Within ML-r²SCAN+rVV10, a (100) slab of LiCuIr2 intermetallic (#225) is found to have a work function of 4.14 eV. a-Bi0.67Se0.18Ge0.15 was studied in ML-DFT-r2SCAN (remark: a learned potential made the glass), where its static k value equals 35.5.